crystal; symmetry; case; method; remark; result
Mg₃Au₂In₃; P6₃/mcm; -; ML-r2SCAN; -; bare plasma frequency ωpl 5.48 eV
hexagonal Ti₃Se₄(10-10) on a cubic sodium chloride (100) substrate; -; -; ML-r2SCAN+rVV10; this method failed a lab check; separation work 0.49 J/m²
CuMg₂IrO₆; P2₁/c; (11-3)-oriented surface; ML-r2SCAN; -; specific surface energy 1.23 J/m²
Cu₂CdP₈; P2₁/c; -; ML-HSE06; -; predicted band gap Eg 1.29 eV
Ni₃Al₈; C2/c; (001)-oriented surface; ML-r2SCAN; -; specific surface energy 1.48 J/m²
amorphous Si-Y-Sc-O-N (cation ratio Si:Y:Sc = 76:19:5, N/(N+O) = 0.38); -; -; ML-HSE06; a learned potential made the glass; predicted Eg (with band tails) 4.43 eV
RaAl₂O₄; R-3c; -; ML-r2SCAN+rVV10; -; bulk modulus B 92 GPa
chromium monoboride deposited on AlGaN₂(000-1); -; -; ML-r2SCAN; -; interfacial energy γ 2.79 J/m²
CrNb deposited on a-ZrO₂, with 4.5 interfacial O atoms per nm²; -; -; ML-r2SCAN; "a learned potential made the glass; this method failed a lab check"; effective work function 3.98 eV
monoclinic Hf₂Te(001) on an orthorhombic Gd₃NbO₇(111) substrate; -; -; ML-r2SCAN+rVV10; this method failed a lab check; separation work 1.44 J/m²
ordered Mg₀.₅Cd₀.₂Hg₀.₃Te; P-1; -; ML-HSE06; -; ε∞ 6.75
Ag₄HgP₁₂; P2₁/c; Sr_Ag; ML-HSE06; further charges may be stable; donor level (0/1+) above Ev 1.41 eV